Neural-network predictions (not simulated directly):

β-Ga2O3/β-Al1.25In0.5Ga0.25O3 on β-Al1.5In0.5O3(010) | an ML model of a dielectric-dependent hybrid+SOC (remark: this method failed a lab check) | Ec(second layer) - Ec(first layer): 0.40 eV